| Compound | Space group | System | Theory | Remark | Result |
|---|---|---|---|---|---|
| Ca2Au3Ge2 | C2/m | (010) surface | ML-DFT-r2SCAN | - | electron work function 3.88 eV |
| Ge2 In3 O11 Ru2 | No. 75 | - | ML-DFT-r2SCAN | - | heat of formation -1.56 eV per atom |
| SrO2(001) deposited on CrB(111) | - | - | ML-r2SCAN+rVV10 | this method failed a lab check | ideal work of separation 3.10 J/m2 |
| At5 Br1 Cl1 I5 Sb4 | No. 25 | - | ML-DFT-r2SCAN | - | high-frequency dielectric constant ε_∞ (r2SCAN) 7.36 |
| La6SCl8 | R-3 | - | ML-r2SCAN+rVV10 | - | heat of formation -2.39 eV per atom |
| Be1 Ge4 Mg1 S8 Zn2 | No. 2 | - | ML-HSE06 with spin-orbit coupling where it matters, over all directions | - | CBM effective mass 0.47 m₀ |
| Sb(0001) deposited on YB6(111) | - | - | ML-r2SCAN+rVV10 | this method failed a lab check | ideal work of separation 0.53 J/m2 |
| Cs1 Ni1 S2 Se2 | No. 12 | - | ML-r2SCAN+rVV10 | - | K_0 20.7 GPa |
| Y2AgAuS4 | P-6m2 | temperature: 300 | ML-DFT-r2SCAN | - | κ_L (avg., isotopically pure, 300 K, r2SCAN-BTE) 4.0 W/(m K) |
| Br15 K2 La1 O3 Ta6 | No. 163 | - | ML-DFT-HSE06 | - | estimated E_g 1.95 eV |
| tantalum copper oxide (TaCuO3) | No. 12 | - | ML-DFT-r2SCAN | - | direction-averaged coefficient of linear thermal expansion (CLTE) at 300 K 4.1 ×10⁻⁶ K⁻¹ |
| MgMn4H2W4O20 | P-1 | - | ML-DFT-HSE06 | - | high-frequency dielectric constant 4.41 |